Surrogate-model predictions for possibly hypothetical materials.

- GaZnSiN3 (#4), temperature: 300: ML-r²SCAN lattice contribution to the thermal conductivity at room temperature (directional average, single isotope per element, r2SCAN + BTE) 67 W m-1 K-1
- Rh2Pd2LaNa2F15 (#163), for T = 300 K: ML-r²SCAN phonon thermal conductivity of the isotopically pure crystal 1.63 W m-1 K-1